LaGa3Pd3Au3N2 in P-3m1 by ML-DFT (r2SCAN) => plasma energy 4.20 eV
ScTiPt2 in Cm by ML-DFT (r2SCAN) => plasma energy 3.19 eV
yttrium aluminum cobalt silicide Y3Al8Co2Si8 in Pmmm by ML-DFT (r2SCAN) => plasma energy 2.94 eV
intermetallic Tb2Co2Al in Immm by ML-DFT (r2SCAN) => plasma energy 2.84 eV
Ba2Al in C2/m by ML-r²SCAN+rVV10 => plasma energy 1.76 eV
intermetallic Cu3Rh12Sn in P4/mmm by ML-DFT (r2SCAN) => plasma energy 4.65 eV
Ge3CuIr2 in Cmmm by ML-DFT (r2SCAN) => plasma energy 4.67 eV
intermetallic Mg6TiIn2 in P-62m by ML-DFT (r2SCAN) => plasma energy 3.34 eV
intermetallic FeNiAu4 in I4mm by ML-DFT (r2SCAN) => plasma energy 5.73 eV
lanthanum gallium germanide LaGa5Ge2 in Cmce by ML-DFT (r2SCAN) => plasma energy 4.43 eV
Mg16MnAl12 in Cm by ML-DFT (r2SCAN) => plasma energy 3.43 eV
Ti3Li2Cu in P4/mmm by ML-DFT (r2SCAN) => plasma energy 2.94 eV